crystal, theory, remark, mass density [g/cc]
a-Al22Te78 (at.%), ML-r²SCAN+rVV10, a learned potential made the glass, 5.13
amorphous Zr41Al30Hf29 oxynitride with 32% N, ML-r²SCAN+rVV10, a learned potential made the glass, 6.36
a-In18Ge50Sb6Te26 (at.%), ML-r²SCAN+rVV10, a learned potential made the glass, 5.74
a-(SiO2)0.479(ZrO2)0.457(La2O3)0.064, ML-r²SCAN+rVV10, a learned potential made the glass, 4.18
a-Ge21Te37S42 (at.%), ML-r²SCAN+rVV10, a learned potential made the glass, 4.04
a-(La2O3)0.48(Ta2O5)0.32(Nb2O5)0.2, ML-r²SCAN+rVV10, a learned potential made the glass, 6.57
amorphous Bi52Si48 oxide, ML-r²SCAN+rVV10, a learned potential made the glass, 6.04
Fe87Nb13 amorphous alloy (at.%), ML-r2SCAN, a learned potential made the glass, 7.88
amorphous Si60Zn22Fe11Na7 oxide, ML-r²SCAN+rVV10, a learned potential made the glass, 3.00
Ta63P37 amorphous alloy (at.%), ML-r2SCAN, a learned potential made the glass, 12.91
a-(TeO2)0.57(TiO2)0.38(GeO2)0.05, ML-r²SCAN+rVV10, a learned potential made the glass, 4.91
Co77Nb23 amorphous alloy (at.%), ML-r2SCAN, a learned potential made the glass, 8.92
a-(HfO2)0.641(TiO2)0.221(Al2O3)0.105(SiO2)0.033, ML-r²SCAN+rVV10, a learned potential made the glass, 7.27
amorphous Ti63Bi37 oxide, ML-r²SCAN+rVV10, a learned potential made the glass, 6.10
Fe45Co29Mg22Ta4 amorphous alloy (at.%), ML-r2SCAN, a learned potential made the glass, 6.74
a-Al0.83Pb0.1Y0.07O0.883N0.378, ML-r²SCAN+rVV10, a learned potential made the glass, 4.01
a-(HfO2)0.87(Y2O3)0.073(Ta2O5)0.056, ML-r²SCAN+rVV10, a learned potential made the glass, 8.88
amorphous Ge24In10Se66, ML-r²SCAN+rVV10, a learned potential made the glass, 4.49
a-Ga3Se67S30 (at.%), ML-r²SCAN+rVV10, a learned potential made the glass, 3.59
a-(GeO2)0.866(SrO)0.103(P2O5)0.031, ML-r²SCAN+rVV10, a learned potential made the glass, 3.90
a-As6Te58S36 (at.%), ML-r²SCAN+rVV10, a learned potential made the glass, 4.69
amorphous Mo58Si31Ta11, ML-r2SCAN, a learned potential made the glass, 9.16
a-Ge39Sb21Se16S24 (at.%), ML-r²SCAN+rVV10, a learned potential made the glass, 4.64
amorphous Si69Na23Al8 oxide, ML-r²SCAN+rVV10, a learned potential made the glass, 2.31
amorphous Sn69P31 oxide, ML-r²SCAN+rVV10, a learned potential made the glass, 5.14
Ni78Ti4P18 amorphous alloy (at.%), ML-r2SCAN, a learned potential made the glass, 8.10
a-(HfO2)0.69(Ta2O5)0.17(GeO2)0.14, ML-r²SCAN+rVV10, a learned potential made the glass, 8.30
amorphous Te73Sn10Zr9Zn8 oxide, ML-r²SCAN+rVV10, a learned potential made the glass, 5.54
a-Hf7Si10Sb17Se66 (at.%), ML-r²SCAN+rVV10, a learned potential made the glass, 4.76
a-(ZnO)0.658(In2O3)0.255(Al2O3)0.087, ML-r²SCAN+rVV10, a learned potential made the glass, 5.84
amorphous Fe70B17W8Sc5, ML-r2SCAN, a learned potential made the glass, 8.30
a-Ge15Si62Te23 (at.%), ML-r²SCAN+rVV10, a learned potential made the glass, 3.94